{"compound": "Pm-3n Nb3Au(111) on R-3m Bi2Se3(0001)", "method": "ML-r2SCAN+rVV10 with HSE06 band edges", "remark": "this method failed a lab check", "n-SBH [eV]": -0.4}
{"compound": "P-6m2 WC(10-10) on P-4m2 CdZnTe2(001) [zincblende (100)]", "method": "ML-r2SCAN+rVV10 with HSE06 band edges", "remark": "this method failed a lab check", "n-SBH [eV]": 1.2}
{"compound": "P63/mmc Pt2B(0001) on I-42d AgAlTe2(103), fit 4", "method": "ML-r2SCAN+rVV10 with HSE06 band edges", "remark": "this method failed a lab check", "n-SBH [eV]": 1.3}
{"compound": "P42/mnm TaO2(100) on Pmc21 AlGaN2(010) [wurtzite (10-10)]", "method": "ML-r2SCAN+rVV10 with HSE06 band edges", "remark": "this method failed a lab check", "n-SBH [eV]": 1.5}
{"compound": "Fm-3m Co(110) on P63mc AlN(11-20)", "method": "ML-r2SCAN+rVV10 with HSE06 band edges", "remark": "this method failed a lab check", "n-SBH [eV]": 2.9}
{"compound": "P4/mmm CoPt(100) on R-3 NaBiO3(0001)", "method": "ML-r2SCAN+rVV10 with HSE06 band edges", "remark": "this method failed a lab check", "n-SBH [eV]": -0.7}
{"compound": "hexagonal Si₃N₄ (101̄0) contacted by hexagonal Co (0001)", "method": "ML-r2SCAN+rVV10 with HSE06 band edges", "remark": "this method failed a lab check", "n-SBH [eV]": 3.8}
{"compound": "P63/mmc Ta2AlC(0001) on Cmc21 Si2N2O(010)", "method": "ML-r2SCAN+rVV10 with HSE06 band edges", "remark": "this method failed a lab check", "n-SBH [eV]": 3.5}
{"compound": "SrS (100) contacted by HoTe (100), coincidence cell 2", "method": "ML-r2SCAN+rVV10 with HSE06 band edges", "remark": "this method failed a lab check; 4f levels left out", "n-SBH [eV]": 0.4}
{"compound": "YTaO₄ (001) contacted by HoRh (110)", "method": "ML-r2SCAN+rVV10 with HSE06 band edges", "remark": "this method failed a lab check; 4f levels left out", "n-SBH [eV]": 1.0}
{"compound": "P-62m Pd2Ge(10-10) on Fm-3m MgSe(100)", "method": "ML-r2SCAN+rVV10 with HSE06 band edges", "remark": "this method failed a lab check", "n-SBH [eV]": 0.9}
{"compound": "InF₃ (0001) contacted by TmMg (110)", "method": "ML-r2SCAN+rVV10 with HSE06 band edges", "remark": "this method failed a lab check; 4f levels left out", "n-SBH [eV]": -0.1}
{"compound": "Pmmn CuTe(001) on Fm-3m PoO2(111)", "method": "ML-r2SCAN+rVV10 with HSE06 band edges", "remark": "this method failed a lab check", "n-SBH [eV]": 0.4}
{"compound": "InN (0001)A contacted by TiSi₂ (010) [Cmcm]", "method": "ML-r2SCAN+rVV10 with HSE06 band edges", "remark": "this method failed a lab check", "n-SBH [eV]": -0.7}
{"compound": "monoclinic ZrO₂ (110) contacted by V₃B₄ (001), coincidence cell 2", "method": "ML-r2SCAN+rVV10 with HSE06 band edges", "remark": "this method failed a lab check", "n-SBH [eV]": 1.2}
{"compound": "Immm V3B4(001) on Fd-3m ZnAl2S4(110)", "method": "ML-r2SCAN+rVV10 with HSE06 band edges", "remark": "this method failed a lab check", "n-SBH [eV]": 1.0}
{"compound": "Fm-3m Th(110) on F-43m CdS(100)", "method": "ML-r2SCAN+rVV10 with HSE06 band edges", "remark": "this method failed a lab check", "n-SBH [eV]": 0.2}
{"compound": "RbNdO₂ (0001) contacted by VB₂ (101̄1)", "method": "ML-r2SCAN+rVV10 with HSE06 band edges", "remark": "this method failed a lab check; 4f levels left out", "n-SBH [eV]": 4.0}
{"compound": "P4132 Mo3Al2C(100) on F-43m LiAlSi(110)", "method": "ML-r2SCAN+rVV10 with HSE06 band edges", "remark": "this method failed a lab check", "n-SBH [eV]": 0.2}
{"compound": "Pm-3m NdCd(110) on R-3c InF3(10-14)", "method": "ML-r2SCAN+rVV10 with HSE06 band edges", "remark": "this method failed a lab check; 4f levels left out", "n-SBH [eV]": 0.1}
{"compound": "SnS (100) contacted by TiRu (100)", "method": "ML-r2SCAN+rVV10 with HSE06 band edges", "remark": "this method failed a lab check", "n-SBH [eV]": 0.2}
{"compound": "Ba₂MgWO₆ (100) contacted by SrSn (111)", "method": "ML-r2SCAN+rVV10 with HSE06 band edges", "remark": "this method failed a lab check", "n-SBH [eV]": 0.4}
{"compound": "BiInO₃ (100) contacted by NiSb (101̄1), coincidence cell 4", "method": "ML-r2SCAN+rVV10 with HSE06 band edges", "remark": "this method failed a lab check", "n-SBH [eV]": 1.6}
{"compound": "I4/mmm ZrAl3(101) on P-3m1 Nd2O2S(0001)", "method": "ML-r2SCAN+rVV10 with HSE06 band edges", "remark": "this method failed a lab check; 4f levels left out", "n-SBH [eV]": 0.8}